Estimates for ideal, clean interfaces

| compound | functional | remark | work of interfacial separation [J/m²] |
|---|---|---|---|
| PtTe2(0001)/La2O2Te(101) junction | ML-r²SCAN+rVV10 | this method failed a lab check: work of separation | 0.51 |
| W2C(010)/AgAlSe2(101) junction | ML-r²SCAN+rVV10 | this method failed a lab check: work of separation | 2.32 |
| InGaP2(100) [zincblende (110)]/KLaTe2(11-20) junction | ML-r²SCAN+rVV10 | - | 0.6 |
| LiPb(01-12)/TaS3(10-1) junction | ML-r²SCAN+rVV10 | - | 0.72 |
| Ni3Ge(100)/ZnV2O6(10-1) junction | ML-r²SCAN+rVV10 | this method failed a lab check: work of separation | 1.94 |
| ScSb(100)/AlN(10-10) junction | ML-r²SCAN+rVV10 | this method failed a lab check: work of separation | 1.46 |
| β-Co(100)/InSiTe3(0001) junction | ML-r²SCAN+rVV10 | this method failed a lab check: work of separation | 1.43 |
| HfMo2(100)/SiS2(010) junction | ML-r²SCAN+rVV10 | this method failed a lab check: work of separation | 2.86 |
| tetragonal MoO2(001)/Fe(111) junction | ML-r²SCAN+rVV10 | - | 2.55 |
| BaCu4S3(011)/SnS(100) junction | ML-r²SCAN+rVV10 | - | 0.51 |
| TiN(100)/TaN(10-11) [P-6m2] junction | ML-r²SCAN+rVV10 | - | 2.98 |
| Pnma NiGe(001) on I4/mcm AgAuF4(112) | ML-r²SCAN+rVV10 | this method failed a lab check: work of separation | 1.43 |
| Er(10-11)/Ni3B(010) junction | ML-r²SCAN+rVV10 | - | 4.38 |
| ThN(111)/Er(0001) junction | ML-r²SCAN+rVV10 | - | 3.64 |
| MnIr(110)/YCuO2(10-10) junction | ML-r²SCAN+rVV10 | this method failed a lab check: work of separation | 2 |
| SiTe2(01-11)/Ni2In3(01-11) junction | ML-r²SCAN+rVV10 | - | 1.07 |